# ML estimates for real and hypothetical materials

We ran an ML model of a dielectric-dependent hybrid + spin-orbit coupling on β-Al0.25Ga1.75O3/β-Al0.25In0.5Ga1.25O3 on β-Ga2O3(001) (remark: this method failed a lab check) and found that its conduction band step from the first layer to the second layer is -0.39 eV.

We ran an ML model of a dielectric-dependent hybrid + spin-orbit coupling on a lanthanum yttrium oxide/lead zirconate heterostructure, (001) orientation, at the in-plane lattice constant of Ba0.5Sr0.5ZrO3 (remark: this method failed a lab check) and found that its conduction band step from the first layer to the second layer is -2.65 eV.

We ran an ML model of a dielectric-dependent hybrid + spin-orbit coupling on a NaTa0.75Sb0.25O3/lead titanate heterostructure, (001) orientation, at the in-plane lattice constant of LSAT (remark: this method failed a lab check) and found that its conduction band step from the first layer to the second layer is -0.77 eV.

When a PbZr0.5Ti0.5O3/Y0.5Bi0.5ScO3 heterostructure, (001) orientation, at the in-plane lattice constant of Ba0.5Sr0.5ZrO3 is calculated with an ML model of a dielectric-dependent hybrid + spin-orbit coupling (remark: this method failed a lab check), the conduction band step from the first layer to the second layer is 0.79 eV.